Estimated by a model fitted to DFT

ML-predicted HSE06 run on α-quartz SiO2, Li at an interstitial site in the first coordination shell of an interstitial Na atom finished: binding energy in the neutral charge state = 3.48 eV
ML-HSE06 run on monoclinic HfO2, Nb_Hf-Co_i pair finished: binding energy at E_F = the host's own trapped hole's level = -0.5 eV
estimated HSE06 run on bixbyite In2O3, In vacancy and one Ga atom in place of a host In atom on neighbouring sites finished: binding energy of the complex formed via Ga_In(0) + v_In(+1) → Ga_In–v_In(+1) = 0.46 eV
ML-predicted HSE06 run on θ-Al2O3, Li occupying one Al site and interstitial Na side by side finished: binding energy for Li_Al(-2) + Na_i(+1) → Li_Al–Na_i(-1) = 1.77 eV